Estimated by a model fitted to DFT

surrogate r2SCAN+rVV10 gives TaN(11-20) (P-6m2) grown on tetragonal VNi3(001) a work of separation of 4.39 J/m².
surrogate r2SCAN+rVV10 gives orthorhombic SiS2(010) grown on tetragonal Cu2ZnGeSe4(001) a work of separation of 0.4 J/m².